Machine-learning estimates, not calculations

## cubic MgS(100) with a cubic Y2C3(100) overlayer
ML-predicted r2SCAN+rVV10 results
remark: this method failed a lab check: work of separation
work of separation W_sep: 0.99 J m-2